(100)-oriented Sc3NaS4 surface in I4/mmm, no. 139
functional: ML-r2SCAN
r²SCAN ΔE_ads(F): -1.98 eV

P63/mmc Ti(0001) on P63/mmc Na3As(0001)
functional: ML-r2SCAN+rVV10 with HSE06 band edges
remark: this method failed a lab check
Schottky barrier Φn: -0.40 eV

(10-13)-oriented Th2YKO6 surface in P-3m1, no. 164
functional: ML-r2SCAN
surface energy: 0.81 J m-2

amorphous Zr90P10 oxide
functional: ML-r2SCAN
remark: a learned potential made the glass
total dielectric constant (electronic + ionic): 21.2